Wherever a method is named below, the value is a machine-learned estimate of what it would give, not a calculation or measurement. Some random noise has been added.

Surrogate HSE06 puts the complex binding energy (sum of the two neutral formation energies minus that of the neutral pair) for a single Co atom replacing Ge in the first coordination shell of substitutional Sn on the Ge site in germanium at 0.4 eV.
For Hf on a host lattice site with a single Cl atom replacing Ge as its nearest neighbour in Ge, we find the surrogate HSE06 neutral complex binding energy to be 2.4 eV.
Going by surrogate r2SCAN+rVV10, the relaxed adhesion energy (work per area to split the interface, minimized over which surface keeps the impurity) for the Ag(111)-on-baddeleyite-type HfO2(001) interface carrying H at 0.60 monolayer coverage (remark: this method failed a lab check: a work of adhesion's change between two substrates) should be about 0.73 J/m².
With surrogate r2SCAN, the work of separation for Ag(111) in contact with Ti-ended Ti5Si3(0001) (Mn5Si3 structure) across an interface containing 4.2e14 atoms/cm² of P (remark: not checked against measurements) is about 1.3 J/m2.
For Bi(0001) in contact with In2O3(110) (bixbyite structure) across an interface containing C at a coverage of 0.38 ML (remark: this method failed a lab check: a work of adhesion's change between two substrates), the surrogate r2SCAN+rVV10 relaxed work of separation (impurity left on the energetically preferred surface) is about 0.7 J/m².
If you need the binding energy (neutral pair relative to its separate neutral parts, positive if bound) for one Zn atom in an interstitial position as a nearest neighbour of one vanadium atom in place of a host Ti atom in rutile TiO2, surrogate HSE06 gives 0.09 eV.
Surrogate r2SCAN dopant segregation energy (best interface site relative to the semiconductor interior, negative if the interface is preferred) for Bi on a host lattice site at the plane of contact between Mo3Ge and Ge(001) (remark: an idealized interface): -1.3 eV.
The table lists the surrogate r2SCAN segregation energy (dopant energy at the best interface site minus that inside the semiconductor) for a single Na interstitial in the interfacial region of amorphous Zr0.8Sc0.2O1.9/Ge(001) (remark: an idealized interface; a learned potential made the glass) as about -2.4 eV.
With the surrogate HSE06 functional, the overall cluster binding energy (all species neutral, positive when more stable than the fully separated parts) for a vacancy with three As and one Ga on neighbouring lattice sites in Si (Fd-3m) works out to 6.9 eV.
Surrogate r2SCAN | the Sn-on-Si substitution at an interface site in the amorphous Hf0.7Ga0.3O1.85/SiGe3(001) stack (remark: an idealized interface; a learned potential made the glass) | dopant segregation energy (best interface site relative to the semiconductor interior, negative if the interface is preferred) | 0.1 eV
Turning to the Co_i defect bound to the dopant-decorated vacancy Se2V in Si, the surrogate HSE06 interstitial binding energy (relative to the existing neutral cluster and a distant neutral interstitial, positive if bound) amounts to 2.3 eV.
Going by surrogate HSE06, the incremental binding energy (separate cluster and interstitial minus the combined complex, all neutral) for germanium containing one Pd atom in an interstitial position attached to the vacancy-dopant cluster Mg3V should be 1.78 eV.
